Rough figures, taken from calculations and perturbed at random.

We report the approximate HSE segregation energy (from the interior of In0.5Ga0.5P) for the As-on-P substitutional defect at the interface of In₀.₅Al₀.₅P on (001)-oriented In₀.₅Ga₀.₅P (1.55×10¹⁴ per cm²) as about -0.07 eV.
What does approximate HSE give for the segregation energy (from the interior of InP) of the Mn-on-Ga or Mn-on-In substitutional defect at the interface of In₀.₅Ga₀.₅As on (001) InP (1.43×10¹⁴ per cm²)? -0.1 eV.
The table lists the approximate HSE segregation energy (from the interior of GaN) for interstitial Cl at the Al₀.₂₅Ga₀.₇₅N/GaN(0001) interface (2.85×10¹⁴ per cm²) (remark: a nearly equal site gives another shift) as about -0.05 eV.
The approximate r²SCAN functional places the segregation energy (from the interior of Si) for interstitial fluorine at the interface of GaP grown on (001)-oriented silicon (1.69×10¹⁴ per cm²) at about -0.52 eV.
Method: approximate r²SCAN; property: segregation energy (from the interior of Si0.25Ge0.75); structure: Pb in place of Ge or Si at the interface of Ge on Si0.25Ge0.75(001) (0.79×10¹⁴ per cm²) (remark: the alloy is an ordered stand-in); value: -0.02 eV.
The predicted segregation energy (from the interior of Si) for Li as an interstitial at the interface of Si on Si0.75Ge0.25(001) (0.83×10¹⁴ per cm²) (remark: the alloy is an ordered stand-in), using approximate r²SCAN, is about -0.06 eV.
With the approximate r²SCAN functional, the segregation energy (from the interior of Si) for Zn replacing Ge or Si at the interface between Ge and the Si(110) substrate (0.8×10¹⁴ per cm²) works out to -0.85 eV.
In the case of interstitial Cu at the Ge/Si(001) interface (1.69×10¹⁴ per cm²) (remark: another sort of site lies lower), the segregation energy (from the interior of Ge) from approximate r²SCAN is -0.5 eV.
Here the segregation energy (from the interior of Ge) for interstitial F at the Ge/Si(110) interface (1.59×10¹⁴ per cm²) is given by approximate r²SCAN as 0.06 eV.
If you need the segregation energy (from the interior of Si) for O as an interstitial at the interface of Si0.5Ge0.5 on Si(111) (1.95×10¹⁴ per cm²) (remark: the alloy is an ordered stand-in), approximate r²SCAN gives -0.24 eV.
